Surrogate-model predictions

ML-estimated HSE06 run on wurtzite GaN, one C atom in an interstitial position as a nearest neighbour of substitutional S on the N site (remark: shallow levels aren't counted) finished: transition level above valence band (+1/0) = 2.24 eV
ML-estimated HSE06 run on rutile SnO2, Zr on the Sn sublattice and one Zn atom in place of a host Sn atom side by side (remark: shallow levels aren't counted) finished: thermodynamic +1/0 level above the valence band = 0.38 eV